Surrogate-model predictions

When a film of cubic iron (110) on tetragonal tantalum dioxide (110) is calculated with surrogate r2SCAN+rVV10, the work of interfacial separation is 2.3 J/m^2.
We ran surrogate r2SCAN+rVV10 on a film of cubic lanthanum aluminate (110) on rhombohedral indium fluoride (01-12) and found that its work of interfacial separation is 2.1 J/m^2.
When a film of hexagonal rhenium (0001) on trigonal praseodymium oxysulfide (01-11) is calculated with surrogate r2SCAN+rVV10 (remark: this method failed a lab check: work of separation), the work of interfacial separation is 1.5 J/m^2.
We ran surrogate r2SCAN+rVV10 on a film of cubic TiIr3 (111) on trigonal Ge2As2Te5 (0001) (remark: this method failed a lab check: work of separation) and found that its work of interfacial separation is 1.9 J/m^2.